Predictions of a model fitted to DFT for known or invented materials (not simulated directly):

We ran ML-HSE06 on Cs4Li2Ti2O7 (P21/c) and found that its estimated energy gap including spin-orbit interaction is 5.5 eV. We ran ML-HSE06 on BaPtTeO6 (P312) and found that its birefringence is 0.35. We ran ML-r2SCAN on Co2Ni3Pt6 (P-6m2) and found that its rms band velocity at the Fermi level is 4.1 ×10⁵ m/s. When Sc2TiPt3 (Immm) is calculated with ML-r2SCAN, the average imaginary part of the interband relative permittivity (800–2500 nm) is 31.